Rough figures, taken from calculations and perturbed at random

| crystal | case | theory | binding energy E_b (positive means attraction) for (Sc(Hf)-W(Hf))^• from Sc(Hf)′ + W(Hf)^•• [eV] |
|---|---|---|---|
| m-HfO2 | Sc(Hf)–W(Hf) | approximate HSE06 | 0.46 |